Estimated by a model fitted to DFT

Compound	Symmetry	System	Functional	Remark	Result
hafnium zirconate (HfZrO4)	Pc	complex formed by Ti at the Hf position and Li at the Hf position (Ti_Hf–Li_Hf), atomically ordered alloy	ML-HSE06 hybrid DFT	-	binding energy Eb (positive means attraction) for Fermi level at the host's own trapped hole's level 0.26 eV
α-quartz silicon(IV) oxide	P3221	complex formed by the Cu interstitial and a vacancy on the O sublattice (Cu_i–V_O)	ML-HSE06 hybrid DFT	shallow levels aren't counted	charge-state transition level (0/-1) referenced to the VBM 6.13 eV
tetragonal strontium titanium trioxide	-	complex formed by Cu at the Ti position and Ba at the Sr position (Cu_Ti–Ba_Sr)	surrogate HSE06 hybrid DFT	shallow levels aren't counted	charge-state transition level (-1/-2) under the CBM 1.96 eV
Cu2O	Pn-3m	N migration by the interstitial mechanism, cuprite, charge -1	surrogate HSE06 hybrid DFT	-	migration barrier 1.11 eV
anatase TiO2	I41/amd	S on O's site next to Sr on Ti's site	estimated HSE06 hybrid DFT	-	binding energy Eb (positive means attraction) for Fermi level at the host's own trapped hole's level -2.06 eV
garnet Y3Al5O12	Ia-3d	diffusion of interstitial C, q = 0	surrogate r2SCAN meta-GGA	-	migration barrier 1.41 eV
hafnon (hafnium(IV) silicate)	-	complex formed by W at the Hf position and Sr at the Hf position (W_Hf–Sr_Hf)	ML-predicted HSE06 hybrid DFT	-	binding energy Eb (positive means attraction) for neutral pair from neutral constituents 5.86 eV
diamond-cubic germanium	-	complex formed by the N interstitial and Ga at a substitutional site (N_i–Ga_Ge)	surrogate HSE06 hybrid DFT	shallow levels aren't counted	charge-state transition level (0/-1) referenced to the VBM 0.7 eV
ferroelectric orthorhombic hafnium(IV) oxide	-	complex formed by the Be interstitial and a vacancy on the Hf sublattice (Be_i–V_Hf)	ML-HSE06 hybrid DFT	-	binding energy Eb (positive means attraction) for V_Hf′ + Be_i•• ⇌ (V_Hf–Be_i)• 2.34 eV
h-boron nitride	-	complex formed by the Fe interstitial and Sc at the B position (Fe_i–Sc_B)	surrogate HSE06 hybrid DFT	-	binding energy Eb (positive means attraction) for Sc_B× + Fe_i× ⇌ (Sc_B–Fe_i)× 1.25 eV
beta-gallium sesquioxide	-	complex formed by Sc at the Ga position and C at the O position (Sc_Ga–C_O)	ML-estimated HSE06 hybrid DFT	shallow levels aren't counted	charge-state transition level (+3/+2) referenced to the VBM 2.23 eV
monoclinic zirconium(IV) oxide	P21/c	diffusion of interstitial Fe, q = +2	ML-predicted r2SCAN meta-GGA	-	migration barrier 3.1 eV
zincblende SiGe	-	complex formed by P at the Si position and C at the Ge position (P_Si–C_Ge), atomically ordered alloy	surrogate HSE06 hybrid DFT	-	binding energy Eb (positive means attraction) for neutral pair from neutral constituents 0.05 eV
α-aluminum(III) oxide	R-3c	complex formed by Ta at the Al position and Sn at the Al position (Ta_Al–Sn_Al)	surrogate HSE06 hybrid DFT	-	binding energy Eb (positive means attraction) for EF at the CBM 0.58 eV
rutile tin(IV) oxide	P42/mnm	diffusion of interstitial Pt, q = 0	ML-estimated r2SCAN meta-GGA	-	migration barrier 0.78 eV
InGaZnO4	P2/m	Ag on Zn's site next to a vacancy of Ga, an ordered alloy	ML-HSE06 hybrid DFT	shallow levels aren't counted	charge-state transition level (-1/-3) referenced to the VBM 1.98 eV